Estimated by a model fitted to DFT

The Ge(Si)-Bi(C) associate in 4H-carborundum was studied in ML-predicted hybrid DFT (HSE06), where its binding energy (energy cost of separating the pair) for Bi(C)¹⁻ + Ge(Si)⁰ → (Bi(C)–Ge(Si))¹⁻ equals -0.03 eV.
Within surrogate hybrid DFT (HSE06), the Oᵢ-Lu(Hf) associate in monoclinic hafnium(IV) oxide is found to have a binding energy (energy cost of separating the pair) for neutral defects of 1.04 eV.
Within ML-hybrid DFT (HSE06), the Sn(Si)-Na(Si) associate in α-quartz silicon(IV) oxide (P3₂21) is found to have a binding energy (energy cost of separating the pair) for Na(Si)¹⁻ + Sn(Si)⁰ → (Na(Si)–Sn(Si))¹⁻ of 1.01 eV.
Within ML-estimated hybrid DFT (HSE06), the Na(Ga)-Li(Ga) associate in gallium mononitride is found to have a binding energy (energy cost of separating the pair) for Fermi level in the middle of the gap of -0.62 eV.
Within ML-predicted hybrid DFT (HSE06), the W(Al)-B(Al) associate in aluminium nitride is found to have a binding energy (energy cost of separating the pair) for Fermi level in the middle of the gap of 0.31 eV.
The Clᵢ-Hf(Al) associate in theta-aluminum(III) oxide was studied in estimated hybrid DFT (HSE06), where its binding energy (energy cost of separating the pair) for Hf(Al)¹⁺ + Clᵢ¹⁺ → (Hf(Al)–Clᵢ)²⁺ equals -0.22 eV.